# Approximate values from a learned model for possibly hypothetical materials

[ML-HSE06] Li4Be3O5 (C2/c): predicted bandgap energy = 7.55 eV
[ML-HSE06] As2TeRhS (P21/c): predicted bandgap energy = 0.04 eV